Estimates from a network trained on simulations for real and hypothetical materials.

With ML-r2SCAN with HSE06 band edges, we obtain for substitutional Mn on the Ga site (MnGa) in ordered Ga0.25Al0.75N (P-43m) (remark: further charges may be stable) an E(1+/0) - E_VBM of 1.81 eV. With ML-r²SCAN, we obtain for the (112) surface of strontium cobalt copper germanide SrCoCuGe2 (I-4m2) a surface energy γ of 0.96 J m⁻². Calculations on migration of the F vacancy in Ba2Mg2OSe2F2 (I4/mmm) (ion charge: -1, path: the easiest) with ML-HSE06 on a learned potential's paths yield a migration energy ΔEm of 0.95 eV. With ML-r²SCAN, we obtain for the lanthanum cobalt boride LaCoB4 (Pbam) an incompressibility of 178 GPa. Calculations on substitutional Rh on the Nb site (RhNb) in lutetium niobium oxide LuNbO4 (C2/c) with ML-r2SCAN with HSE06 band edges (remark: further charges may be stable) yield an E(0/1−) - E_VBM of 1.98 eV. With ML-r²SCAN, we obtain for Ho5AgS4 (C2/m) an incompressibility of 91 GPa. With ML-HSE06, we obtain for the (110) surface of SiAsS (P-1) (from the bulk band edges) an ionization potential (IP) of 5.88 eV. With ML-r2SCAN+rVV10 with HSE06 band edges, we obtain for NbS2/monolayer BiOCl (remark: this method failed a lab check) a ΦBn of 1.57 eV. With ML-r2SCAN+rVV10, we obtain for the CuAl(001) [C2/m]/FeNi(001) [P4/mmm] interface (remark: this method failed a lab check) a work of separation W_sep of 4.01 J m⁻². With ML-HSE06+SOC, we obtain for the In0.625Ga0.375As/In0.6875Ga0.3125P heterojunction on GaAs(001) (remark: this method failed a lab check) a ΔEv (In0.625Ga0.375As relative to In0.6875Ga0.3125P) of 0.62 eV. Calculations on the (011) surface of Mn2Co2BiRh3O12 (Pm) with ML-RPBE yield a N adsorption energy (RPBE) of 0.99 eV. With ML-r²SCAN, we obtain for Co3Pt12Zn intermetallic (P4/mmm) an estimated band gap Eg of 0.00 eV. With ML-PBEsol, we obtain for the (100) surface of SeBi (Fm-3m) a work function of 4.26 eV. With ML-r²SCAN, we obtain for the zirconium scandium nitride Zr5ScN6 (C2/m) an electron-phonon resistivity at 300 K of 16.1 uOhm cm. Calculations on In0.25Al0.75N/In0.1875Al0.8125N on GaN(0001) with ML-HSE06+SOC (remark: this method failed a lab check) yield a ΔEc (In0.1875Al0.8125N relative to In0.25Al0.75N) of 0.26 eV. With ML-r2SCAN+rVV10, we obtain for a Sc(0001) coating on AlF3(01−12) (remark: this method failed a lab check) a work of separation W_sep of 1.55 J m⁻². Calculations on amorphous S57Zn30Sb13 with ML-r2SCAN+rVV10 (remark: a learned potential made the glass) yield an E_form of -0.50 eV atom⁻¹. With ML-HSE06 on a learned potential's paths, we obtain for Ba migration by the interstitial mechanism in BaCdSn8O18 (P21/c) (charge: 2, path: the easiest) a migration energy ΔEm of 1.71 eV. With ML-RPBE, we obtain for the (101) surface of calcium magnesium palladium carbide Ca7MgPd8C8 (Pnma) an OH adsorption energy (RPBE) of -1.47 eV. Calculations on I-4 ZnIn2Se4(100) on I4/mmm Ba2PbO4(001) with ML-r2SCAN+rVV10 with HSE06 band edges yield a ΔEv (ZnIn2Se4 relative to Ba2PbO4) of -0.94 eV. Calculations on substitutional P on the S site (PS) in cadmium zinc beryllium sulfide CdZn2BeS4 (I-42m) with an ML model of the study of a defect (r2SCAN+rVV10, against HSE06's band edges, with one trapped carrier's self-interaction removed) (remark: further charges may be stable) yield a defect formation energy for a midgap Fermi level, minimized over the allowed atomic chemical potentials of 0.92 eV. Calculations on Pt(110)/monolayer GaS with ML-r2SCAN+rVV10 with HSE06 band edges (remark: this method failed a lab check) yield a ΦBn of 1.03 eV. With ML-DD-r2SCANH with spin-orbit coupling, we obtain for BaCuScTe3 (Cmcm) an estimated band gap Eg of 0.88 eV. With ML-r2SCAN with HSE06 band edges, we obtain for the Ni2In3/O-terminated diamond(100) contact (remark: this method failed a lab check) a ΦBn of 3.38 eV. With ML-r2SCAN+rVV10, we obtain for gold dissolved at low concentration in Bi (R-3m) a solution energy referenced to the solute's elemental chemical potential of 0.82 eV. Calculations on strontium dissolved at low concentration in La (P63/mmc) with ML-r²SCAN yield a solution energy referenced to the solute's elemental chemical potential of 0.42 eV. With ML-r2SCAN with HSE06's shift, we obtain for amorphous Al2O3-doped SiO2 (5.8 mol% Al2O3) (remark: a learned potential made the glass; this method failed a lab check) an estimated Tauc gap of 7.41 eV. Calculations on amorphous As30Ge20Te50 with ML-r2SCAN+D3 (remark: a learned potential made the glass) yield an E_form of 0.10 eV atom⁻¹. Calculations on amorphous S50Ge32Sb18 with ML-r2SCAN+D3 (remark: a learned potential made the glass) yield an E_form of -0.15 eV atom⁻¹. With ML-r²SCAN, we obtain for the (221) surface of ScZn4Al intermetallic (Cmmm) a work function of 4.20 eV. Calculations on Si2H22Se12S2N3O2 (P-1) with ML-HSE06 yield an estimated band gap Eg of 1.53 eV. Calculations on amorphous La58Si26Al8Y8 oxide with ML-HSE06 (remark: a learned potential made the glass) yield an estimated E_gap (incl. tail states) of 5.38 eV.